an Os(0001)/LiCl(001) stack was studied in ML-r2SCAN+rVV10 with HSE06 band edges, where its Φ_Bn equals 4.29 eV.

Within ML-r2SCAN+rVV10, bilayer CsCd5Br11 (remark: this method failed a lab check) is found to have a separation work of 0.234 J m-2.

Within ML-r2SCAN+rVV10 with HSE06 band edges, RbLaO2(0001) deposited on InGaO3(11-20), coincidence cell 2 is found to have a valence band offset E_v(RbLaO2) − E_v(InGaO3) of 2.54 eV.

P6/mmm LaGa2(10-11) on Fm-3m NaBr(100) was studied in ML-r2SCAN+rVV10 with HSE06 band edges (remark: this method failed a lab check), where its Φ_Bn equals 1.23 eV.

Within an ML model of a dielectric-dependent hybrid + SOC, the YGaxSc1−xO3 (x = 0.25)/LaScO3 interface (substrate: KTaO3(001)) (remark: this method failed a lab check) is found to have a valence band offset E_v(YGa0.25Sc0.75O3) − E_v(LaScO3) of -0.06 eV.

Dilute-limit Dy incorporation in Sn (Fd-3m, cubic) was studied in ML-r2SCAN meta-GGA, where its solution energy E_sol (elemental solute reference) equals 0.05 eV.

Within ML-r2SCAN meta-GGA, CoMnB2 (P21/m, monoclinic) is found to have a modulus of rigidity (G) of 165 GPa.

GaTlSb2 (1 0 1) (I-42d, tetragonal) was studied in ML-r2SCAN+rVV10, where its γ_surf equals 0.57 J m-2.

Within ML-r2SCAN+rVV10 with HSE06 band edges, monolayer BiOBr on IrO2(110) (remark: this method failed a lab check) is found to have a Φ_Bn of 0.07 eV.

Within ML-r2SCAN meta-GGA, Sr4Fe2I2N2O13 (I-42d) is found to have a m_h* of 8.5 m_e.

Within an ML model of a learned potential, a-Sb28Se72 (at.%) is found to have a ρ_mass of 5.04 g/cm³.

Within an ML model of a dielectric-dependent hybrid + SOC, β-Al0.5In0.25Ga1.25O3/β-Al1.25Ga0.75O3 on β-In0.25Ga1.75O3(−201) (remark: this method failed a lab check) is found to have a conduction band offset E_c(β-Al1.25Ga0.75O3) − E_c(β-Al0.5In0.25Ga1.25O3) of 0.67 eV.